{"formula": "I-42d AgInSe2(110) on P42/mnm TiO2(110)", "xc": "ML-r2SCAN+rVV10 with HSE06 band edges", "VBO (film − the substrate) [eV]": 2.42}